Predictions of a model fitted to DFT for possibly hypothetical materials (not simulated directly)

According to ML-r2SCAN shifted to the HSE06 gap, F8FrGaMgZn [C2/c, no. 15] has an absorption threshold for vertical transitions at α = 1 μm⁻¹ of 8.02 eV.
According to ML-r2SCAN, AuC2Nb4Si [P-6m2, no. 187] has an absorptive part ε2 of the interband dielectric function averaged from 800 to 2500 nm of 45.1.
At the ML-r2SCAN+rVV10 with HSE06 band edges level, a silicon carbide (111)B [F-43m]/Y2MoO6(100) [C2/c] heterostructure shows a ΔEc (SiC relative to Y2MoO6) of 0.52 eV.
At the ML-r2SCAN level, BaCaCuGa [R3m] shows a density of states at the Fermi level of 0.72 per eV per atom.